Note: every value here is a machine-learned estimate of the named method's result; none was calculated or measured. Some random noise has been added.

Result for a single Br atom replacing O with one Ba atom in place of a host Ge atom as its nearest neighbour in quartz-type GeO2, surrogate HSE06 level, pair binding energy (energy of the isolated neutral defects minus that of the neutral pair): about 5.5 eV.
If you need the pair binding energy (neutral charge states, negative if unbound) for Cr at a site normally held by W immediately neighbouring the Cl-on-Se substitution in monolayer WSe2, surrogate HSE06 gives about 1.52 eV.
The association energy (energy released on pairing, with all species neutral) for interstitial O paired with one Ti atom in place of a host Hf atom at nearest-neighbour distance in HfO2 (P21/c), according to surrogate HSE06, is about 0.3 eV.
We report the surrogate HSE06 neutral-pair binding energy (positive when the pair is more stable than its separate neutral parts) for AlAs (F-43m) containing one Sc atom in an interstitial position and the Fe_Al substitutional defect as nearest neighbours as about 1.98 eV.
Within the surrogate HSE06 approximation, the defect binding energy (pair and separate parts all uncharged, positive means bound) for an interstitial Au atom next to interstitial Al in zinc-blende GaSb takes the value 0.4 eV.
The defect-pair binding energy (all species neutral, positive for attraction) for a vacant S site directly beside the B interstitial in bulk 2H-WS2, according to surrogate HSE06, is about 3.19 eV.
For the Ni_Al substitutional defect as a nearest neighbour of an extra Zn atom between lattice sites in θ-Al2O3, the surrogate HSE06 neutral complex binding energy is about 2.89 eV.
Surrogate HSE06 predicts the defect-pair binding energy (all species neutral, positive for attraction) for substitutional Sn on the Mo site directly beside one F atom in place of a host S atom in monolayer MoS2 to be 1.96 eV.
Surrogate HSE06 | the nearest-neighbour pair of the S interstitial and Nb at an interstitial site in GaAs | neutral-pair binding energy (positive when the pair is more stable than its separate neutral parts) | about 1.27 eV
If surrogate HSE06 is used for a complex of the Ag interstitial and an extra H atom between lattice sites at nearest-neighbour separation in 4H-SiC, the resulting complex binding energy (sum of the two neutral formation energies minus that of the neutral pair) is about 2.5 eV.
For a system consisting of zinc-blende ZnSe containing an interstitial Hf atom and C occupying one Se site as nearest neighbours, the surrogate HSE06 complex binding energy (sum of the two neutral formation energies minus that of the neutral pair) is 4.7 eV.
At the surrogate HSE06 level, the pair binding energy for a pair of adjacent defects in SiC (P63mc) comprising one Cl atom in place of a host C atom and S at a site normally held by C (remark: all defects neutral) is 0.5 eV.
With the surrogate HSE06 functional, the defect-defect binding energy for Ca at a site normally held by Ti and Te occupying one O site on neighbouring sites in tetragonal SrTiO3 (remark: all defects neutral) works out to 0.28 eV.
The surrogate HSE06 result for the binding energy (separated minus paired, all defects neutral) of a defect pair in La2O3 with Ni at an interstitial site next to the Al_La substitutional defect is 1.72 eV.
For the S-on-O substitution as a nearest neighbour of substitutional Bi on the O site in SnO (remark: all defects neutral), surrogate HSE06 gives the binding energy as about -0.1 eV.
The defect-pair binding energy (all species neutral, positive for attraction) that surrogate HSE06 assigns to the nearest-neighbour configuration of the Sb-on-N substitution and the Se_N substitutional defect in Si3N4 is 0.8 eV.
For reference, the surrogate HSE06 defect-pair binding energy for a single Br atom replacing As and a single Ru atom replacing Al on neighbouring sites in AlAs (F-43m) (remark: all defects neutral) is 0.5 eV.
